Compound; Method; Remark; Result
Si0.28125Ge0.71875/Si0.90625Sn0.09375 on Si(001); ML-HSE06+SOC; this method failed a lab check; conduction-band edge of Si₀.₉₀₆₂₅Sn₀.₀₉₃₇₅ above that of Si₀.₂₈₁₂₅Ge₀.₇₁₈₇₅ -0.3 eV
amorphous Ge45Sb19S36; ML-r²SCAN+rVV10; a learned potential made the glass; density ρ 4.4 g/cm³